Surrogate-model predictions

crystal; system; theory; result
polar orthorhombic HfO2; interstitial Li atom paired with the Br_O substitutional defect at nearest-neighbour distance; ML-HSE06; binding energy (positive if they attract) (Br_O(-1) + Li_i(+1) → Br_O–Li_i(0)) 0.55 eV
baddeleyite (ZrO2); calcium in place of one zirconium atom paired with a molybdenum atom occupying a zirconium site; estimated HSE06; binding energy at E_F = the conduction band's bottom -0.28 eV